Crystal, Space group, System, Method, Remark, Result
trigonal La5Be, "P-3m1, no. 164", "lanthanum–beryllium anti-site defect pair, charge: 0", ML-r2SCAN, -, swap energy ΔE_swap for two nearby atoms 1.49 eV
Ca2MgIn5AgSn2, P3m1, -, ML-r2SCAN, -, plasma energy 3.52 eV
monoclinic La12Bi3TaO28, "C2/m, no. 12", -, ML-r2SCAN, -, estimated band gap 2.19 eV
triclinic Zr4Sc6Cd3Se10S14, "P1, no. 1", "neutral missing sulfur atom, S-rich", ML-r2SCAN, -, defect formation enthalpy ΔHf 0.78 eV
rhombohedral Na3PdGa3O8, "R-3m, no. 166", -, ML-HSE06, -, estimated band gap 3.63 eV
amorphous SiO2/HfO2 with an oxide layer of 75% Tb and 25% B, -, -, ML-r2SCAN, a learned potential made the glass; this method failed a lab check; the HfO2 is largely crystalline, threshold voltage shift -0.330 V
LiPbB5O10, P21/c, -, ML-r2SCAN, -, εs 8.7
amorphous ZrO2–crystalline WNbC2 interface, -, -, ML-r2SCAN, a learned potential made the glass; this method failed a lab check, "Φm,eff 4.09 eV"